A fitted model's guesses for materials that may not exist (not first-principles results):

monoclinic BaSe2 (barium diselenide) (C2/c), N dopant on a Se site by ML-r2SCAN+rVV10 with HSE06 band edges (remark: further charges may be stable) -> (+/0) level's depth below the conduction band minimum 0.97 eV
triclinic Ga2O11Si4 (P1), H in an interstitial position by ML-r2SCAN with HSE06 band edges (remark: further charges may be stable) -> (+/0) level's depth below the conduction band minimum 1.42 eV
orthorhombic Al2Ca5P6 (Pbam), Ge dopant on a P site by ML-r2SCAN with HSE06 band edges (remark: further charges may be stable) -> (+/0) level's depth below the conduction band minimum 1.02 eV
tetragonal NiO6TaW (P4_2nm), W vacancy defect by ML-HSE06 (remark: further charges may be stable) -> (+/0) level's depth below the conduction band minimum 1.91 eV
monoclinic Ba2TiO4 (barium orthotitanate) (P2_1/c), Nb dopant on a Ti site by ML-HSE06 (remark: further charges may be stable) -> (+/0) level's depth below the conduction band minimum 1.20 eV
Ti2Ni2GaSb (I-42d), Sb vacancy by ML-HSE06 (remark: further charges may be stable) -> (+/0) level's depth below the conduction band minimum 0.14 eV
Zn3InGaO6 (R3m), Si on Ga's site by ML-HSE06 (remark: further charges may be stable) -> (+/0) level's depth below the conduction band minimum 0.02 eV
hexagonal AlBeLa3S7 (P6_3), vanadium dopant on a Be site by ML-r2SCAN with HSE06 band edges (remark: further charges may be stable) -> (+/0) level's depth below the conduction band minimum 1.09 eV
trigonal BaBi2Ca2 (P-3m1), antisite Ca on the Ba sublattice by ML-r2SCAN+rVV10 with HSE06 band edges (remark: further charges may be stable) -> (+/0) level's depth below the conduction band minimum 1.69 eV
In2Si2O7 (C2/m), B on Si's site by ML-r2SCAN with HSE06 band edges (remark: further charges may be stable) -> (+/0) level's depth below the conduction band minimum 3.91 eV
NaPbB5O9 (P21/c), La on Pb's site by ML-r2SCAN with HSE06 band edges (remark: further charges may be stable) -> (+/0) level's depth below the conduction band minimum 1.36 eV
SnO (P4/nmm), F on O's site by ML-r2SCAN+rVV10 with HSE06 band edges (remark: further charges may be stable) -> (+/0) level's depth below the conduction band minimum 0.04 eV